formula & theory & remark & n-type SBH [eV] \\
\hline
film of TiRu on ZnO(0001) & ML-r²SCAN with HSE06 band edges & this method failed a lab check & -0.70 \\
ZrNi on Si(110), with segregated Se & ML-r²SCAN with HSE06 band edges & this method failed a lab check & 0.34 \\
film of BaSi on SiGe(001) & ML-r²SCAN with HSE06 band edges & this method failed a lab check & 0.59 \\
film of LaCo$_{5}$ on SiGe(110) & ML-r²SCAN with HSE06 band edges & this method failed a lab check & 0.65 \\
film of Hf$_{5}$Si$_{3}$ on O-terminated diamond(111) & ML-r²SCAN with HSE06 band edges & this method failed a lab check & 3.13 \\
film of ScGe on GaP(110) & ML-r²SCAN with HSE06 band edges & this method failed a lab check & 1.07 \\
ScCo on InP(001) & ML-r²SCAN with HSE06 band edges & this method failed a lab check & 0.12 \\
film of ScPd on Ga$_{2}$AsSb(001) & ML-r²SCAN with HSE06 band edges & this method failed a lab check & -0.10 \\
Mg2Y on H-terminated diamond(001) & ML-r²SCAN with HSE06 band edges & this method failed a lab check & 4.42 \\
film of Pd$_{3}$Sn on InGaP$_{2}$(001) & ML-r²SCAN with HSE06 band edges & this method failed a lab check & 0.91 \\
film of Mo$_{2}$B on F-terminated diamond(001) & ML-r²SCAN with HSE06 band edges & this method failed a lab check & 1.05 \\
film of ScB$_{2}$ on InAlAs$_{2}$(110) & ML-r²SCAN with HSE06 band edges & this method failed a lab check & 0.49 \\
film of K on AlGaN$_{2}$(10-10) & ML-r²SCAN with HSE06 band edges & this method failed a lab check & 1.63 \\
film of V$_{3}$Pd on Si(111), with Ge segregation & ML-r²SCAN with HSE06 band edges & this method failed a lab check & 0.45 \\
film of WN on Si(111), with As segregation & ML-r²SCAN with HSE06 band edges & this method failed a lab check & 0.22 \\
PdZn on 6H-SiC(000-1) & ML-r²SCAN with HSE06 band edges & this method failed a lab check & 1.08 \\
film of Be$_{5}$Au on SiGe(001) & ML-r²SCAN with HSE06 band edges & this method failed a lab check & 0.76 \\
film of ZrGe on AlGaAs$_{2}$(001) & ML-r²SCAN with HSE06 band edges & this method failed a lab check & 0.83 \\
Ta2Ni on Si(001), with segregated Au & ML-r²SCAN with HSE06 band edges & this method failed a lab check & 0.53 \\
film of Mg$_{5}$Ga$_{2}$ on H-terminated diamond(001) & ML-r²SCAN with HSE06 band edges & this method failed a lab check & 4.63 \\
VRh on H-terminated diamond(001) & ML-r²SCAN with HSE06 band edges & this method failed a lab check & 4.50 \\
W5Si3 on Si(001) & ML-r²SCAN with HSE06 band edges & this method failed a lab check & 0.59 \\
film of HfSn on AlGaAs$_{2}$(001) & ML-r²SCAN with HSE06 band edges & this method failed a lab check & 0.81 \\
film of ScCu on diamond(110) & ML-r²SCAN with HSE06 band edges & this method failed a lab check & 4.38 \\